Surrogate-model predictions

Ba3SnO (111) (Pm-3m)/LaCd (100) (Pm-3m) stack; ML-estimated r²SCAN+rVV10; work of separation: 1.53 J/m²
Re(0001) on Sr2TiO4(001) (K2NiF4 structure); ML-estimated r²SCAN+rVV10 (remark: this method failed a lab check: a work of adhesion's change between two substrates); work of separation: 1.09 J/m²
Fm-3m NaI(100) on P6222 CrSi2(10-10); ML-estimated r²SCAN+rVV10; work of separation: 0.67 J/m²
SrF2 (110) (Fm-3m)/Rb2Se (110) (Fm-3m) stack; ML-estimated r²SCAN+rVV10; work of separation: 0.61 J/m²
InTe (111) (Fm-3m)/SnO (001) (P4/nmm) stack; ML-estimated r²SCAN+rVV10 (remark: this method failed a lab check: work of separation); work of separation: 0.44 J/m²
Fm-3m TiN(100) on P42/ncm AuI(001); ML-estimated r²SCAN+rVV10 (remark: this method failed a lab check: work of separation); work of separation: 0.5 J/m²
MnPd (101) (P4/mmm)/Cu3NbS4 (110) (P-43m) stack; ML-estimated r²SCAN+rVV10 (remark: this method failed a lab check: work of separation); work of separation: 1.55 J/m²
Zr (10-11) (P6_3/mmc)/ZrSi (001) (Cmcm) stack; ML-estimated r²SCAN+rVV10; work of separation: 3.28 J/m²
DyH2 (111) (Fm-3m)/TbMg (111) (Pm-3m) stack; ML-estimated r²SCAN+rVV10; work of separation: 1.39 J/m²
P63/mmc Ti2AlN(0001) on F-43m ZrCoBi(110); ML-estimated r²SCAN+rVV10 (remark: this method failed a lab check: work of separation); work of separation: 3.56 J/m²
P-1 CaGe2O5(10-1) on I4/mmm Rb2HgO2(110); ML-estimated r²SCAN+rVV10; work of separation: 0.83 J/m²
Fm-3m NdSe(100) on Pm-3m VRh3(100); ML-estimated r²SCAN+rVV10; work of separation: 2.79 J/m²
LaZn (110) (Pm-3m)/Pd16S7 (110) (I-43m) stack; ML-estimated r²SCAN+rVV10; work of separation: 3.43 J/m²
Ca (111)–Hf-terminated SrHfO3 (101) interface; ML-estimated r²SCAN+rVV10 (remark: this method failed a lab check: a work of adhesion's change between two substrates); work of separation: 1.3 J/m²
AlAs (111)A (F-43m)/MgBr2 (0001) (P-3m1) stack; ML-estimated r²SCAN+rVV10; work of separation: 0.29 J/m²
Cmcm SrSn(010) on Cmcm ZrSi2(001); ML-estimated r²SCAN+rVV10; work of separation: 1.01 J/m²
CoSi (110) (P2_13)/Ti (0001) (P6_3/mmc) stack; ML-estimated r²SCAN+rVV10; work of separation: 4.31 J/m²
Nb2C (100) (Pnma)/BiCuS2 (001) (Pnma) stack; ML-estimated r²SCAN+rVV10 (remark: this method failed a lab check: work of separation); work of separation: 2.77 J/m²
I4/m Ti5Te4(110) on P42/mnm MgF2(100); ML-estimated r²SCAN+rVV10 (remark: this method failed a lab check: work of separation); work of separation: 0.27 J/m²
Nb (110)–SrVO3 (110) interface; ML-estimated r²SCAN+rVV10 (remark: this method has passed no lab check, and failed one on pairs that react); work of separation: 2.57 J/m²
PdGa (110) (P2_13)/SrN6 (011) (Fddd) stack; ML-estimated r²SCAN+rVV10 (remark: this method failed a lab check: work of separation); work of separation: 0.45 J/m²
PbTe (110) (Fm-3m)/BP (100) (F-43m) stack; ML-estimated r²SCAN+rVV10; work of separation: 0.85 J/m²
Fm-3m TiC(100) on P6/mmm ScB2(0001); ML-estimated r²SCAN+rVV10; work of separation: 4.17 J/m²
In (101) (I4/mmm)/YNi2 (110) (Fd-3m) stack; ML-estimated r²SCAN+rVV10; work of separation: 2.65 J/m²
Y2C3 (100) (I-43d)/PbS (100) (Fm-3m) stack; ML-estimated r²SCAN+rVV10 (remark: this method failed a lab check: work of separation); work of separation: 1.72 J/m²
Fe (110) (Im-3m)/ZnSe2 (110) (Pa-3) stack; ML-estimated r²SCAN+rVV10 (remark: this method failed a lab check: work of separation); work of separation: 2.28 J/m²
YZn (100) (Pm-3m)/Pb2ZrTiO6 (110) (I4mm) [perovskite (100)] stack; ML-estimated r²SCAN+rVV10 (remark: this method failed a lab check: work of separation); work of separation: 2.33 J/m²
Pd7Se2 (001) (P2_1/c)/As2Te3 (001) (C2/m) stack; ML-estimated r²SCAN+rVV10 (remark: this method failed a lab check: work of separation); work of separation: 1.54 J/m²
Tl (0001)–Re-terminated ReB2 (0001) interface; ML-estimated r²SCAN+rVV10 (remark: this method has passed no lab check, and failed one on pairs that react); work of separation: 2.12 J/m²
YPt2 (110) (Fd-3m)/TaO2 (110) (P4_2/mnm) stack; ML-estimated r²SCAN+rVV10; work of separation: 2.15 J/m²
Cc Cu2SiSe3(010) on Pnma NdGaO3(001); ML-estimated r²SCAN+rVV10; work of separation: 1.42 J/m²
Nb2Se3 (10-1) (P2_1/m)/GaN (10-10) (P6_3mc) stack; ML-estimated r²SCAN+rVV10 (remark: this method failed a lab check: work of separation); work of separation: 0.56 J/m²